Within ML-r2SCAN meta-GGA, AcTlS₂ (space group P2₁/c) is found to have a static εr of 21.
Within ML-r²SCAN+U and HSE06, Ca4Ga3TeSiInO14 (space group Pc) is found to have a static εr of 13.
Within ML-r2SCAN meta-GGA, MnSc₂O₅ (space group C2/c) is found to have a static εr of 22.
Within ML-r²SCAN+U, with HSE06's ε∞, Fe₂VGd₂Ca₂O₁₀ (space group Pnma) is found to have a static εr of 29.
Within ML-r2SCAN meta-GGA, ZnSeO3·H2O (space group P212121) is found to have a static εr of 7.
Within ML-r²SCAN+U and HSE06, Fe₂Sr₃SeO₉ (space group P-3m1) is found to have a static εr of 29.
Within ML-r2SCAN meta-GGA, CaAl2Si6O16 (space group P1) is found to have a static εr of 4.7.
Within ML-r²SCAN and r²SCAN+rVV10, Ca4HfZrSe8 (space group I4/mmm) is found to have a static εr of 30.
Within ML-HSE06 hybrid DFT, MoNb₂TiBa₂O₁₂ (space group P3) is found to have a static εr of 19.
Nb₂LuLiO₇ (space group P2/c) was studied in ML-HSE06 hybrid DFT, where its static εr equals 22.
Li3TaO4 (space group P2/c) was studied in ML-r2SCAN meta-GGA, where its static εr equals 18.
Within ML-PBEsol+U, RhTh₂CaO₆ (space group P2₁/c) is found to have a static εr of 23.
CuYGeSe₃ (space group Cmcm) was studied in ML-r²SCAN and r²SCAN+rVV10, where its static εr equals 54.
Within ML-r²SCAN and r²SCAN+rVV10, Zn₇HgTe₈ (space group F-43m) is found to have a static εr of 11.
In₁₀Lu₃Li₉As₆P₁₀ (space group P2₁/c) was studied in ML-r2SCAN meta-GGA, where its static εr equals 23.
Within ML-r2SCAN meta-GGA, Pt₂Ag₅Ti₃La₁₅S₃₅ (space group P-1) is found to have a static εr of 22.
Within ML-r2SCAN meta-GGA, MgZnS₂ (space group Pmc2₁) is found to have a static εr of 7.
Within ML-r2SCAN meta-GGA, BiBa₂AsO₆ (space group C2/m) is found to have a static εr of 40.
Within ML-r²SCAN and HSE06, Ga₄MnZnSe₈ (space group C2) is found to have a static εr of 9.
Within ML-r²SCAN and r²SCAN+rVV10, Ga₂ZnSrS₅ (space group P2₁) is found to have a static εr of 10.
CsBrO₂F₂ (space group Pca2₁) was studied in ML-r2SCAN meta-GGA, where its static εr equals 5.4.
Within ML-r²SCAN and r²SCAN+rVV10, C6H3KBr2O4 (space group P4mm) is found to have a static εr of 4.4.
HgCuNa₂F₈ (space group P-1) was studied in ML-r2SCAN meta-GGA, where its static εr equals 6.4.
Within ML-r²SCAN and r²SCAN+rVV10, Ag2GeBr4 (space group Fdd2) is found to have a static εr of 14.
Al₂Cd₃Si₃SnPb₂O₁₆ (space group Pnma) was studied in ML-r2SCAN meta-GGA, where its static εr equals 14.
BaCuSbO₄F (space group P2₁2₁2₁) was studied in ML-r²SCAN and HSE06, where its static εr equals 12.
Within ML-r2SCAN meta-GGA, In₂Zn₅Sr₃Te₁₁ (space group F-43m) is found to have a static εr of 13.
Nb2SeN2O (space group P21/c) was studied in ML-r²SCANh, where its static εr equals 25.
Gd2Ru2O7 (space group Fd-3m) was studied in ML-PBEsol+U, where its static εr equals 21.
Within ML-r2SCAN meta-GGA, Sn₆AlBiO₁₆ (space group P2) is found to have a static εr of 13.
V₃Ca₁₀B₅P₂O₃₀ (space group C2/c) was studied in ML-r2SCAN meta-GGA, where its static εr equals 11.
Zn₄B₆O₁₃ (space group I-43m) was studied in ML-r²SCAN and HSE06, where its static εr equals 7.